Formula	Symmetry	System	Functional	Remark	Result
TiPdGe/SiGe(110) interface	-	-	ML-r²SCAN with HSE06 band edges	this method failed a lab check	n-SBH 0.6 eV
Zn<sub>2</sub>Ge<sub>2</sub>As<sub>3</sub>P	C2	Ge-site Al (AlGe), in the growth that favours it most	ML-r²SCAN with HSE06 band edges	further charges may be stable	E<sub>form</sub> (E<sub>F</sub> at midgap) -0.1 eV
YBiO<sub>2</sub>Se	P2<sub>1</sub>/m	at 300 K	ML-DFT (r2SCAN)	-	isotopically pure lattice thermal conductivity 3 W/mK
amorphous Ge31Ga37Se32	-	-	ML-r²SCAN+rVV10	a learned potential made the glass	dens. 5.1 g/cm^3
Cd(10-10)/1L-BiOI	-	-	ML-r²SCAN+rVV10 with HSE06 band edges	this method failed a lab check	n-SBH -0.4 eV
TmNiC	P42/mmc	-	ML-DFT (r2SCAN)	-	plasma energy ħω_p 3.7 eV
SnMg<sub>30</sub>CuO<sub>32</sub>	P4/mmm	Sn vacancy (VSn)	ML-DD-RSH-CAM	further charges may be stable	donor level (+1/0) above E<sub>v</sub> 1.0 eV
PbSi2O6	P42/mnm	(001) surface	ML-r²SCAN+U	-	ionisation energy 6.9 eV
fcc copper	-	dilute Zr impurity	ML-DFT (r2SCAN)	-	solution enthalpy referenced to the pure solute element 0.7 eV
Zn4P6N12S	I-43m	O on N's site	ML-r²SCAN with HSE06 band edges	further charges may be stable	acceptor level (0/-1) above E<sub>v</sub> 4.3 eV
LiCdAgP11	P-1	P vacancy, in the growth that favours it most	ML-r²SCAN+rVV10 with HSE06 band edges	further charges may be stable	E<sub>form</sub> (E<sub>F</sub> at midgap) 1.6 eV
HfBi<sub>2</sub>CaO<sub>6</sub>	R3	-	ML-DFT (r2SCAN)	-	optical dielectric constant 5.0
AlYSr<sub>4</sub>Ba<sub>2</sub>O<sub>8</sub>F<sub>2</sub>	C2/c	-	ML-DFT (r2SCAN)	-	isotopically pure average lattice thermal conductivity at 300 K (r2SCAN, BTE) 1.9 W/mK
a-Ge–Se–S (35 at.% Ge, 25 at.% Se and 40 at.% S)	-	-	ML-r²SCAN+rVV10	a learned potential made the glass	energy of formation from the elements -0.2 eV atom⁻¹
a-Ta–As–Se (34 at.% Ta, 12 at.% As and 54 at.% Se)	-	-	ML-r²SCAN+rVV10	a learned potential made the glass	Young's modulus 49 GPa
Nb6As7	Fm-3m	-	ML-DFT (r2SCAN)	-	predicted band gap E<sub>g</sub> 0.0 eV